Machine-learning estimates, not calculations

formula, system, theory, complex binding energy (energy released on pairing) for neutral pair from neutral constituents [eV]
monoclinic HfO2, C–Cr complex (C_O–Cr_i), ML-HSE06 hybrid DFT, 3.36